Predictions of a model fitted to DFT for possibly hypothetical materials

[ML-DFT (r2SCAN)] Lu2O2(CO3) (Cmcm): hole mass = 1.8 m_e
[ML-r²SCAN+U] MgZrF5 (P21/c): hole mass = 11 m_e
[ML-DFT (r2SCAN)] orthorhombic Ca2Cu3F22Zn6 (#64): hole mass = 16 m_e
[ML-DFT (r2SCAN)] triclinic O23Sr11W4 (#1): hole mass = 16 m_e
[ML-r²SCAN+rVV10] cubic As3Br2ClSr6 (#203): hole mass = 5 m_e
[ML-r²SCAN+rVV10] C16H14 (P21): hole mass = 6 m_e
[ML-HSE06 with spin-orbit coupling where it matters, averaged at 300 K, over all directions] triclinic Ga2GeRaS6 (#1): mean hole mass in HSE06 = 1.8 mₑ
[ML-hybrid DFT (HSE06)] monoclinic Fr2IrO6 (#7): hole mass = 15 m_e
[ML-r²SCAN+rVV10] triclinic GeSbSe4 (#2): hole mass = 1.3 m_e
[ML-r²SCAN+rVV10] orthorhombic Cd2Cl4Cs3F3 (#71): hole mass = 2.5 m_e
[ML-r²SCAN+U+rVV10] KMnCrCl6 (P-31c): hole mass = 16 m_e
[ML-DFT (r2SCAN)] cubic Al5LiS8 (#216): hole mass = 1.3 m_e
[ML-r²SCAN+rVV10] monoclinic ClNO4S (#14): hole mass = 9 m_e
[ML-r²SCAN+rVV10] triclinic Ag8Bi4Br15Cl5 (#2): hole mass = 3.0 m_e
[ML-hybrid DFT (HSE06)] Ac2La4Pd3O14 (P3m1): hole mass = 5 m_e
[ML-r²SCAN+rVV10] triclinic H30O6P6Se2Si24 (#2): hole mass = 4 m_e
[ML-r²SCAN+rVV10] triclinic Ca7NaS3Sc3Te9 (#1): hole mass = 0.6 m_e
[ML-r²SCAN+rVV10] monoclinic H15NS7Si14 (#4): hole mass = 5 m_e
[ML-DFT (r2SCAN)] Cu2SmCaO4 (P-3m1): hole mass = 5 m_e
[ML-DFT (r2SCAN)] cubic LaO4Pa (#227): hole mass = 1.5 m_e
[ML-r²SCAN+rVV10] orthorhombic MgRa3S4 (#65): hole mass = 1.0 m_e
[ML-DFT (r2SCAN)] Al3Ga5O12 (Ia-3d): hole mass = 6 m_e
[ML-r²SCAN+rVV10] monoclinic C19H13CoNO5 (#15): hole mass = 16 m_e
[ML-DFT (r2SCAN)] AgBaF6 (Cc): hole mass = 15 m_e
[ML-HSE06 with spin-orbit coupling where it matters, averaged at 300 K, over all directions] monoclinic Co2MgSnTe4 (#4): mean hole mass in HSE06 = 0.8 mₑ
[ML-r²SCAN+U] Li5Mn11ZnO21 (P-1): hole mass = 4 m_e
[ML-r²SCAN+rVV10] orthorhombic BeHg2Te3 (#36): hole mass = 0.5 m_e
[ML-DFT (r2SCAN)] monoclinic Dy2O14STe4 (#6): hole mass = 4 m_e
[ML-r²SCAN+rVV10] orthorhombic BaCuInS3 (#63): hole mass = 1.3 m_e
[ML-DFT (r2SCAN)] triclinic BaIn2O10P2 (#1): hole mass = 10 m_e
[ML-DFT (r2SCAN)] monoclinic C4Li4O16TiZr2 (#8): hole mass = 5 m_e
[ML-r²SCAN+rVV10] B5H6I2N2 (Cmce): hole mass = 2.4 m_e